Estimates, from a fitted model

# ML-estimated elastic stiffness constant C11 [GPa]; ML-estimated compression modulus [gigapascals]
CuO0.75Se0.25 96 70
EuMnScO5 276 173
Ni6Ga2Hf3 234 164
SrKF3 89 43.7
La4Ni15P2Os2 206 148
Ca(KO)2 99 49.9
Nb23S6 254 190
P5Se8 (space group R-3m) 34.0 19.4
Sr5YAg4F17 111 68
Tm2GeO5 203 104
GeMg0.5Nb0.5O3 196 92
Cd2FeCl7 42.1 24.1
Zn54Mn23Al23 (space group Fm-3m, cubic) 142 91
Eu2MnSi2S6O 87 51
MgV6Sn6 (space group P6/mmm, hexagonal) 214 117
LiCaF3 133 75
Cs2Cd2WCl12 22.1 13.4
Tm2As2SeO10 172 102
LaPt4Bi12 108 79
Nb0.99N0.01C0.969 674 300
Mg3Si3Ga2O12 279 163
Co0.15Ni2.85Ge 263 192
KLa2Br7 43.4 22.9
Ir0.2Rh0.8 450 284